Machine-learning estimates, not calculations

rutile TiO2 (P42/mnm), Te on O's site next to a vacancy of O / estimated HSE06 / pair binding energy (Te_O (q = 0) + Va_O (q = 0) → (Te_O–Va_O) (q = 0), > 0 is attractive) 0.44 eV